Surrogate-model predictions

cubic NbIr₃(100)/cubic MgAu(100) interface / ML-r²SCAN+rVV10 / separation work: 3.74 J/m^2
R-3m RbLaO2(10-14) on F-43m BeSe(110) / ML-r²SCAN+rVV10 / separation work: 0.46 J/m^2
tetragonal MnF₂(110)/cubic CaO(100) interface / ML-r²SCAN+rVV10 / separation work: 1.01 J/m^2
orthorhombic Ag₂GeO₃(001)/monoclinic TiS₃(101̄) interface / ML-r²SCAN+rVV10 / separation work: 0.91 J/m^2